Machine-learning estimates for possibly hypothetical materials (not simulated directly):

Ba2AlOsO6 [Fm-3m], T = 300 K by ML-DFT (r2SCAN) → isotopically pure lattice thermal conductivity 10.2 W m⁻¹ K⁻¹
LuP3O9 [Cc], T = 300 K by ML-DFT (r2SCAN) → isotopically pure lattice thermal conductivity 1.03 W m⁻¹ K⁻¹
Cs4Rb2Li3As3 [P21212], temperature: 300 by ML-r²SCAN+rVV10 → average lattice thermal conductivity κL at 300 K without isotope scattering (Boltzmann transport equation, r2SCAN) 0.43 W m⁻¹ K⁻¹
Cs4Si19Sn2Hg2Te16 [P-1] by ML-r²SCAN+rVV10 → average lattice thermal conductivity κL at 300 K without isotope scattering (Boltzmann transport equation, r2SCAN) 0.37 W m⁻¹ K⁻¹